Estimates for ideal, clean interfaces

[ML-predicted r²SCAN+rVV10] cubic PbSe(100)/cubic TiPtSn(100): ideal work of separation (W_sep) = 1.52 J/m^2